# Neural-network predictions for real and hypothetical materials (not simulated directly)

Calculations on Na2Ag2GeS4 in Fddd with ML-r2SCAN meta-GGA yield an ionic permittivity of 6.4. With ML-r2SCAN meta-GGA, we obtain for Ti2Au3Al in P21/c a formation energy with spin-orbit coupling of -0.49 eV/atom. Calculations on ScAlCrF6 in C2 with ML-r²SCAN+U and HSE06 yield a highest polar longitudinal frequency of 672 cm-1. Calculations on MgBiTe3 in P212121 with ML-r²SCAN shifted to the HSE06 gap + SOC yield a birefringence at long wavelengths of 0.87. With ML-r2SCAN meta-GGA, we obtain for ZnHfN2 in Pnma a mean longitudinal polar phonon of 66.8 meV. Calculations on a neutral Al vacancy in Al3GeW in I4/mcm (Al-rich) with ML-r2SCAN meta-GGA yield a change of net moment of -0.01 μB. Calculations on TiIrO2F4 in P-1 with ML-r²SCAN+rVV10 yield a cohesive energy of 5.18 eV/atom. With ML-HSE06 hybrid DFT, we obtain for a substitutional niobium impurity at the titanium site in Bi2Ti2O7 in C2/m (remark: further charges may be stable) a transition level below conduction band (+1/0) of 0.52 eV. With ML-r²SCAN+rVV10 shifted to the HSE06 gap, we obtain for C15H10O6Ni in P2/c an efficiency of an ideal solar cell 0.5 μm thick by direct absorption of 1.1 %. Calculations on HfGeVO6 in P42nm with ML-r²SCAN+U yield an elastic constant (C13) of 172 GPa. With ML-r2SCAN meta-GGA, we obtain for AuZn2Co in Cmcm a size of the spin polarisation at Fermi level of 0.4 %. With ML-r²SCAN+rVV10 and r²SCAN, we obtain for Rb2SrCl4 in I4/mmm a total infrared intensity of 770 km/mol.